Estimates for ideal, clean interfaces

1. PaAs2(001) on CsICl2(11-20): ML-r2SCAN+rVV10 (remark: this method failed a lab check: work of separation) work of separation 0.82 J/m²